Machine-learning estimates, not calculations

Crystal, System, Method, Result
alpha-Al2O3, missing O atom beside I on the O site, ML-predicted HSE06, charge-conserving binding energy for I_O(-1) + v_O(0) → I_O–v_O(-1) 2.36 eV
bulk hexagonal BN, molybdenum atom occupying a boron site beside aluminum substituting for boron, surrogate HSE06, binding energy of the pair in charge state +2 0.4 eV